| Crystal | Space group | Functional | Remark | Result |
|---|---|---|---|---|
| Sr₀.₅Pb₀.₅Hf₀.₅Ti₀.₅O₃/PbTi₀.₅Sn₀.₅O₃ heterojunction, pseudomorphic on NdScO₃(001) | - | an ML model of a dielectric-dependent hybrid + spin-orbit coupling | this method failed a lab check | conduction band offset Ec(PbSn₀.₅Ti₀.₅O₃) − Ec(Sr₀.₅Pb₀.₅Hf₀.₅Ti₀.₅O₃) -0.36 eV |
| rhombohedral Sr₃BiFeO₆ | #167 | ML-r²SCAN | - | high-frequency relative permittivity 4.88 |
| GdSi contact on Ge(110) | - | ML-r²SCAN with HSE06 band edges | this method failed a lab check; 4f levels left out | n-type Schottky barrier height 0.51 eV |
| ThOS(001) [P4/nmm]/CdSe₂(110) [Pa3̄] | - | ML-r²SCAN+rVV10 with HSE06 band edges | - | valence band offset Ev(ThOS) − Ev(CdSe₂) -1.34 eV |